Machine-learning estimates, not calculations

crystal, case, functional, result
α-Al2O3, C at a site normally held by Al and an interstitial Be atom on neighbouring sites, estimated HSE06, binding energy (positive if they attract) (Fermi level at the conduction band's bottom) 4.11 eV
monoclinic HfO2, Ti_Hf-W_Hf pair, ML-predicted HSE06, pair binding energy (Ti_Hf(-1) + W_Hf(0) → Ti_Hf–W_Hf(-1)) 0.04 eV